Surrogate-model predictions

[ML-estimated HSE06 hybrid DFT] cubic In2O3, Sn_In-Hf_In complex: binding energy (positive if they attract) (between neutral defects) = -0.34 eV
[surrogate HSE06 hybrid DFT] quartz (SiO2) in P3_221, Li_i-Ca_Si complex: binding energy (positive if they attract) (Ca_Si(+1) + Li_i(+1) → Ca_Si–Li_i(+2)) = 0.2 eV
[ML-estimated HSE06 hybrid DFT] sinoite (Si2N2O), V_N-Ga_O complex: binding energy (positive if they attract) (between neutral defects) = 2.68 eV
[surrogate HSE06 hybrid DFT] Ge-I, Cr_i-Ga_Ge complex: binding energy (positive if they attract) (Ga_Ge(-1) + Cr_i(+1) → Ga_Ge–Cr_i(0)) = 0.51 eV